Calculated results with some random noise added

When interstitially diffusing Be, q = +2 in crystalline InGaZnO4, with Ga and Zn ordered in rows is calculated with approximate HSE06, the migration barrier (along [0 1 0]) is 1.43 eV.

When Co substituting W and migrating via a W vacancy in bcc W is calculated with approximate r2SCAN, the activation energy for migration (in all three dimensions) is 2.09 eV.

We ran approximate r2SCAN on S_O–V_O pair with charge +2 in SnO2 (P42/mnm) (rutile) and found that its migration barrier (along [0 0 1]) is 2.55 eV.

When interstitially diffusing Li [+1] in Sc2O3 (bixbyite) is calculated with approximate HSE06, the activation energy for migration (in all three dimensions) is 0.68 eV.

When the 0 state of the Pt interstitial in wurtzite GaN is calculated with approximate r2SCAN, the rate-limiting migration barrier (within the (0 0 1) plane) is 0.81 eV.

When mobile interstitial Na [+1] in InP (zinc-blende) is calculated with approximate r2SCAN, the hopping barrier for long-range diffusion (in all three dimensions) is 0.59 eV.

We ran approximate HSE06 on mobile interstitial Br in charge state -1 in quartz-type GeO2 and found that its migration energy (along [0 0 1]) is 0.15 eV.

When the +2 state of interstitial Ca in Ga2O3 (β-phase) is calculated with approximate r2SCAN, the rate-limiting migration barrier (along [0 1 0]) is 0.65 eV.